# Machine-learning estimates for known or invented materials (not calculations)

At the ML-DFT (r2SCAN) level, NpTlSi15C2O24 (space group Pc) shows a hole effective mass of 48 m_0.